Surrogate-model predictions

diamond cubic Si, Ga_Si-N_i pair by ML-estimated HSE06 => binding energy for E_F pinned at mid-gap 0.86 eV
hafnon, HfSiO4, Co_i defect as a nearest neighbour of interstitial F by ML-HSE06 => binding energy (Fermi level at mid-gap) 0.77 eV
zinc-blende InP, Ca atom occupying an In site paired with F on the P site by ML-predicted HSE06 => binding energy with pair and constituents neutral 2.26 eV
monoclinic zirconium(IV) oxide (#14), vanadium in an interstitial position paired with a Ti-on-Zr substitution by estimated hybrid DFT (HSE06) => pairing energy (Ti_{Zr}^{-} + vanadium_{i}^{+} -> (Ti_{Zr}–vanadium_{i})^{0}, energy cost of separating the pair) 0.84 eV